Surrogate-model predictions

When the Hf_Mo-K_Mo pair in bulk 2H-MoS2 is calculated with ML-estimated HSE06, the binding energy with pair and constituents neutral is 1.2 eV.
We ran ML-predicted HSE06 on interstitial H in the first coordination shell of substitutional Ru on the C site in C (Fd-3m) and found that its binding energy (positive if they attract) (Fermi level at the valence band's top) is -0.69 eV.
We ran ML-HSE06 on S at a site normally held by N next to a single Mn interstitial in orthorhombic Si2N2O (remark: shallow levels aren't counted) and found that its transition level below conduction band (+2/+1) is 3.83 eV.
We ran surrogate HSE06 on the In_Hf substitutional defect as a nearest neighbour of the Te_O substitutional defect in monoclinic HfO2 and found that its association energy for In_Hf(-1) + Te_O(+6) → In_Hf–Te_O(+5) is 2.05 eV.
We ran ML-HSE06 on the nearest-neighbour pair of interstitial Cu and one Re atom in place of a host W atom in tungstenite (WS2) (P63/mmc) and found that its E_B (neutral) is 0.66 eV.
We ran ML-predicted HSE06 on a nearest-neighbor pair of a vacant zirconium site and a strontium atom occupying a zirconium site in monoclinic ZrO2 (P21/c) (remark: shallow levels aren't counted) and found that its E(-2/-4) − E_VBM is 2.2 eV.
When interstitial Co [+2] in rhombohedral LiTaO3 is calculated with estimated HSE06, the migration enthalpy is 1.54 eV.
When the Mo_B-Sc_B complex in cubic BN is calculated with estimated HSE06 (remark: shallow levels aren't counted), the +3/+2 level relative to the VBM is 1.04 eV.
When a complex of Cd substituting for Sn and a Co atom at an interstitial site in rutile SnO2 is calculated with ML-estimated HSE06 (remark: shallow levels aren't counted), the transition level above valence band (+1/0) is 1.47 eV.
When P migration by the interstitial mechanism in GeO2 (P42/mnm) (rutile, charge -1) is calculated with estimated r2SCAN, the diffusion barrier is 1.51 eV.
When diffusing W interstitials carrying total charge +2 in Y3Al5O12 (Ia-3d) (garnet) is calculated with ML-estimated r2SCAN, the activation energy for migration is 1.32 eV.
When Na at an interstitial site and the Hf_In substitutional defect on neighbouring sites in InGaZnO4 (P2/m) (an ordered alloy) is calculated with ML-predicted HSE06, the energy gain upon Hf_In(+1) + Na_i(+1) → Hf_In–Na_i(+2) is -0.23 eV.
When Al on Sc's site next to Ni on Sc's site in cubic Sc2O3 (Ia-3) is calculated with ML-HSE06 (remark: shallow levels aren't counted), the position of the -1/-2 level above the VBM is 4.9 eV.
We ran ML-predicted HSE06 on Zn on Ti moving with a neighbouring V_Ti in charge state -6 in TiO2 (I41/amd) (anatase) and found that its migration enthalpy is 2.13 eV.
We ran ML-predicted HSE06 on S on the O sublattice paired with a vacancy on the Al sublattice at nearest-neighbour distance in θ-Al2O3 (C2/m) (remark: shallow levels aren't counted) and found that its ε(+4/+3) − E_V is 0.69 eV.
When Be on In's site next to Be on In's site in bixbyite In2O3 is calculated with ML-HSE06 (remark: shallow levels aren't counted), the +2/+1 level below the conduction band minimum is 1.86 eV.
We ran estimated HSE06 on Ga on Zr's site next to a vacancy of Si in ZrSiO4 (I41/amd) (remark: shallow levels aren't counted) and found that its transition level above valence band (-2/-5) is 3.34 eV.
When vacancy-mediated molybdenum diffusion in AlN (P63mc) (wurtzite, on Al's site, paired with a vacancy of Al, charge -2) is calculated with ML-estimated r2SCAN, the kinetic barrier to long-range diffusion is 2.99 eV.
When an extra Ga atom between lattice sites as a nearest neighbour of one Li atom in an interstitial position in β-Ga2O3 (C2/m) is calculated with ML-estimated HSE06 (remark: shallow levels aren't counted), the energy of the +2/0 transition below the conduction band bottom is 0.05 eV.
When Co_Pt–V_Pt pair in fcc Pt is calculated with ML-estimated r2SCAN, the hopping barrier for long-range diffusion is 1.27 eV.
When Sr on Al's site next to interstitial H in rhombohedral LaAlO3 is calculated with ML-estimated HSE06, the binding energy (positive if they attract) (Sr_Al(0) + H_i(+1) → Sr_Al–H_i(+1)) is 0.41 eV.
When a complex of an extra, interstitial chromium atom and a hydrogen interstitial in zinc-blende SiGe (an ordered alloy) is calculated with ML-HSE06, the binding energy (positive if they attract) (Cr_i(+1) + H_i(-1) → Cr_i–H_i(0)) is 1.11 eV.
We ran ML-predicted r2SCAN on C on Te moving with a neighbouring V_Te in the -1 charge state in ZnTe (F-43m) (zinc-blende) and found that its kinetic barrier to long-range diffusion is 2.03 eV.
When an interstitial F atom as a nearest neighbour of a single C atom replacing O in cuprite Cu2O is calculated with ML-estimated HSE06, the energy released by the reaction C_O(0) + F_i(0) → C_O–F_i(0) is 1.5 eV.